# Output of a DFT surrogate for real and hypothetical materials (not simulated directly)

Within ML-r2SCAN, Ca4La3Ga4Sn4 (P-62m) is found to have a highest plasma frequency ωp in any direction of 2.22 eV.